# Surrogate-model predictions for materials that may not exist

Q: What does ML-r²SCAN give for LuBiO3 (space group R3c)?
A: The electronic permittivity by r2SCAN is 5.0.

Q: What does ML-HSE06 give for Mg5Te4Se (space group I4/mmm)?
A: The electronic permittivity is 7.2.

Q: What does ML-r²SCAN give for strontium calcium beryllium fluoride (SrCaBe2F8) (space group I-4, tetragonal)?
A: The electronic permittivity is 2.1.

Task: estimate the ML-HSE06 result for calcium gallium tantalum oxide (Ca2GaTaO6) (space group I4/m, tetragonal).
Answer: electronic permittivity 3.9

Q: What does ML-HSE06 give for calcium orthogermanate (space group I4/mmm, tetragonal)?
A: The electronic permittivity is 3.5.

Q: What does ML-r²SCAN give for cesium molybdenum fluoride (CsMoF7) (space group P21/m, monoclinic)?
A: The electronic permittivity is 2.3.

Q: What does ML-r²SCAN give for copper magnesium yttrium sulfide (CuMgYS3) (space group Cm, monoclinic)?
A: The electronic permittivity is 6.1.

Task: estimate the ML-HSE06 result for hafnium lead tungsten oxide (Hf3Pb3WO12) (space group P1, triclinic).
Answer: electronic permittivity 5.1